Surrogate-model predictions

surrogate r2SCAN+rVV10 run on F-43m CdTe(110) with an I4/mcm Zr2Si(001) overlayer (remark: this method failed a lab check: work of separation) finished: work of separation = 2.1 J/m²
surrogate r2SCAN+rVV10 run on Pnma GeS(001) with a Fm-3m BaSe(100) overlayer finished: work of separation = 0.3 J/m²
surrogate r2SCAN+rVV10 run on P-3m1 Ba3MgNb2O9(11-20) with a Pm-3m TbZn(110) overlayer (remark: this method failed a lab check: work of separation) finished: work of separation = 1.6 J/m²
surrogate r2SCAN+rVV10 run on Fm-3m MgSe(100) on Cmc21 Ca3Ti2O7(100) finished: work of separation = 1.5 J/m²
surrogate r2SCAN+rVV10 run on R-3m Ba2PCl(10-14) with a P4/mmm Sr2Nb5O9(001) overlayer (remark: this method failed a lab check: work of separation) finished: work of separation = 0.9 J/m²
surrogate r2SCAN+rVV10 run on I41/amd Sn(110) on Pm-3m HfRu(100) finished: work of separation = 3.5 J/m²
surrogate r2SCAN+rVV10 run on P-6m2 MoP(10-10) with a Pm-3n Nb3Sn(100) overlayer finished: work of separation = 3.4 J/m²
surrogate r2SCAN+rVV10 run on R-3m Ba2NF(01-12) with a Cmcm VB(010) overlayer (remark: this method failed a lab check: work of separation) finished: work of separation = 0.6 J/m²
surrogate r2SCAN+rVV10 run on C2/m Zn2V2O7(110) with a R-3m Ba3P2O8(0001) overlayer finished: work of separation = 0.4 J/m²
surrogate r2SCAN+rVV10 run on Pm-3m RuAl(111) with a P2_1/m Ir4Si5(100) overlayer finished: work of separation = 4.6 J/m²
surrogate r2SCAN+rVV10 run on P6_3/mmc BaNiO3(10-10) with a R-3m Bi2Te2Se(0001) overlayer finished: work of separation = 0.3 J/m²
surrogate r2SCAN+rVV10 run on I222 Ag2BaSnSe4(001) with an I4/mmm Y2BiO2(101) overlayer (remark: this method failed a lab check: work of separation) finished: work of separation = 1.1 J/m²
surrogate r2SCAN+rVV10 run on R-3 Mo3Te4(10-11) on I4/mcm W5Si3(100) finished: work of separation = 1.5 J/m²
surrogate r2SCAN+rVV10 run on I4/mmm ZrAl3(001) with an I4_1/amd Mo2N(101) overlayer finished: work of separation = 4.1 J/m²
surrogate r2SCAN+rVV10 run on P2_13 PdGa(110) with a Pm-3m MgAu(100) overlayer finished: work of separation = 2.6 J/m²
surrogate r2SCAN+rVV10 run on Cmcm InBr(110) with a Pm-3m PdCu3(110) overlayer (remark: this method failed a lab check: work of separation) finished: work of separation = 1.5 J/m²
surrogate r2SCAN+rVV10 run on P-3m1 Sb2Te(0001) on F-43m GaP(110) (remark: this method failed a lab check: work of separation) finished: work of separation = 0.4 J/m²
surrogate r2SCAN+rVV10 run on C2/c BiVO4(11-1) with a P6_3/mmc Co(0001) overlayer (remark: this method failed a lab check: work of separation) finished: work of separation = 1.2 J/m²
surrogate r2SCAN+rVV10 run on P42/mnm MgF2(100) on Fd-3m Si(110) finished: work of separation = 0.6 J/m²
surrogate r2SCAN+rVV10 run on Pnma Cr3C2(100) on Pm-3m YPt3(110) finished: work of separation = 4.5 J/m²
surrogate r2SCAN+rVV10 run on P6_3/mmc PtSn(10-10) with a Pnma TiB(001) overlayer finished: work of separation = 2.7 J/m²
surrogate r2SCAN+rVV10 run on La2SiO5(−101)/Nb(110) interface (remark: this method failed a lab check: a work of adhesion's change between two substrates) finished: work of separation = 1.4 J/m²
surrogate r2SCAN+rVV10 run on Fd-3m ZnAl2O4(100) with a Pm-3m FeNi3(100) overlayer (remark: this method failed a lab check: work of separation) finished: work of separation = 2.4 J/m²
surrogate r2SCAN+rVV10 run on Pm-3m LiTl(110) with an I-42m V3S(101) overlayer finished: work of separation = 1.9 J/m²